Estimates for ideal, clean interfaces

{"formula": "tetragonal HgCdTe2 (001) [zincblende (100)] on a rhombohedral Y6WO12 (01-12) substrate", "xc": "ML-r2SCAN+rVV10", "work of separation (WoS) [J/m2]": 0.59}
{"formula": "I4/mcm Co2B(211) on P63/mmc Nb2AlC(0001)", "xc": "ML-r2SCAN+rVV10", "work of separation (WoS) [J/m2]": 5.46}
{"formula": "Pna21 CdP2(100) on F-43m TmNiSb(110)", "xc": "ML-r2SCAN+rVV10", "work of separation (WoS) [J/m2]": 1.36}
{"formula": "orthorhombic Fe3C (010) on a trigonal La2O3 (0001) substrate", "xc": "ML-r2SCAN+rVV10", "remark": "this method failed a lab check: work of separation", "work of separation (WoS) [J/m2]": 1.75}
{"formula": "tetragonal TiAl3 (001) on a cubic V3Ge (100) substrate", "xc": "ML-r2SCAN+rVV10", "work of separation (WoS) [J/m2]": 3.63}
{"formula": "Ce (111) coating on Ti-terminated Ti2SC (0001)", "xc": "ML-r2SCAN+rVV10", "remark": "this method has passed no lab check, and failed one on pairs that react", "interfacial cleavage energy [J/m2]": 2.9}
{"formula": "C2/m Pt3Si(110) on P6422 TaSi2(10-10)", "xc": "ML-r2SCAN+rVV10", "work of separation (WoS) [J/m2]": 3.82}
{"formula": "R-3m PdCoO2(0001) on I4mm Pb2ZrTiO6(110) [perovskite (100)]", "xc": "ML-r2SCAN+rVV10", "remark": "this method failed a lab check: work of separation", "work of separation (WoS) [J/m2]": 2.23}
{"formula": "trigonal Ta2C (10-10) on an α-Pt2Si (101) substrate", "xc": "ML-r2SCAN+rVV10", "work of separation (WoS) [J/m2]": 4.47}
{"formula": "α-Pa (101) on a tetragonal Nb5Ge3 (101) substrate", "xc": "ML-r2SCAN+rVV10", "work of separation (WoS) [J/m2]": 3.71}
{"formula": "hexagonal Cr2AlC (10-10) on a zircon-type NbBO4 (100) substrate", "xc": "ML-r2SCAN+rVV10", "remark": "this method failed a lab check: work of separation", "work of separation (WoS) [J/m2]": 1.15}
{"formula": "Pm-3m TbMg(100) on I4/mmm Ba2PbO4(001)", "xc": "ML-r2SCAN+rVV10", "remark": "this method failed a lab check: work of separation", "work of separation (WoS) [J/m2]": 3.81}
{"formula": "cubic Ta3Al2C (110) on a cubic Na2Se (110) substrate", "xc": "ML-r2SCAN+rVV10", "remark": "this method failed a lab check: work of separation", "work of separation (WoS) [J/m2]": 1.14}
{"formula": "bcc Mo (110) on a rhombohedral Ba2BiSbO6 (0001) substrate", "xc": "ML-r2SCAN+rVV10", "remark": "this method failed a lab check: work of separation", "work of separation (WoS) [J/m2]": 1.37}
{"formula": "Pnma Cr3C2(001) on Pm-3m HoHg(110)", "xc": "ML-r2SCAN+rVV10", "work of separation (WoS) [J/m2]": 3.21}
{"formula": "hexagonal LiPd (0001) on a tetragonal AgInSe2 (110) substrate", "xc": "ML-r2SCAN+rVV10", "remark": "this method failed a lab check: work of separation", "work of separation (WoS) [J/m2]": 1.62}
{"formula": "orthorhombic Ca3SiO (110) on a hexagonal GaN (0001)A substrate", "xc": "ML-r2SCAN+rVV10", "work of separation (WoS) [J/m2]": 2.74}
{"formula": "D0a TaNi3 (010) on an orthorhombic CuTe (001) substrate", "xc": "ML-r2SCAN+rVV10", "work of separation (WoS) [J/m2]": 2.06}
{"formula": "CoAl(110) on GeO2(110) (rutile structure)", "xc": "ML-r2SCAN+rVV10", "remark": "this method failed a lab check: a work of adhesion's change between two substrates", "interfacial cleavage energy [J/m2]": 1.75}
{"formula": "rhombohedral LiPb (01-12) on a cubic Mo3Si (110) substrate", "xc": "ML-r2SCAN+rVV10", "work of separation (WoS) [J/m2]": 2.4}
{"formula": "Fddd TiSi2(001) on F-43m GaAs(111)B", "xc": "ML-r2SCAN+rVV10", "remark": "this method failed a lab check: work of separation", "work of separation (WoS) [J/m2]": 1.68}
{"formula": "monoclinic TaSb2 (001) on an orthorhombic TiSi (210) substrate", "xc": "ML-r2SCAN+rVV10", "work of separation (WoS) [J/m2]": 2.74}
{"formula": "tetragonal Nb3Si (110) on an antifluorite K2S (110) substrate", "xc": "ML-r2SCAN+rVV10", "remark": "this method failed a lab check: work of separation", "work of separation (WoS) [J/m2]": 1.24}
{"formula": "tetragonal FePd (001) on a monoclinic Bi2Se3O10 (110) substrate", "xc": "ML-r2SCAN+rVV10", "remark": "this method failed a lab check: work of separation", "work of separation (WoS) [J/m2]": 3.04}
{"formula": "hexagonal Ni3N (0001) on a β-Ta2N (0001) substrate", "xc": "ML-r2SCAN+rVV10", "work of separation (WoS) [J/m2]": 6.13}
{"formula": "antiperovskite Ti3InN (100) on a tetragonal Mo2B (211) substrate", "xc": "ML-r2SCAN+rVV10", "work of separation (WoS) [J/m2]": 4.14}
{"formula": "anti-ThCr2Si2-type Gd2BiO2 (103) on a rhombohedral NaScO2 (10-14) substrate", "xc": "ML-r2SCAN+rVV10", "remark": "this method failed a lab check: work of separation", "work of separation (WoS) [J/m2]": 0.87}
{"formula": "Immm CsS(011) on P-3m1 MgBe2N2(10-11)", "xc": "ML-r2SCAN+rVV10", "work of separation (WoS) [J/m2]": 0.26}
{"formula": "cubic Fe (110) on a trigonal Pr2O2S (0001) substrate", "xc": "ML-r2SCAN+rVV10", "remark": "this method failed a lab check: work of separation", "work of separation (WoS) [J/m2]": 1.52}
{"formula": "Fm-3m Ir(110) on Fm-3m Li2Te(111)", "xc": "ML-r2SCAN+rVV10", "remark": "this method failed a lab check: work of separation", "work of separation (WoS) [J/m2]": 2.02}
{"formula": "cubic YbHg (100) on a cubic Nb3Sn (100) substrate", "xc": "ML-r2SCAN+rVV10", "work of separation (WoS) [J/m2]": 2.64}
{"formula": "orthorhombic V3B4 (001) on a trigonal Ag2F (01-11) substrate", "xc": "ML-r2SCAN+rVV10", "work of separation (WoS) [J/m2]": 2.95}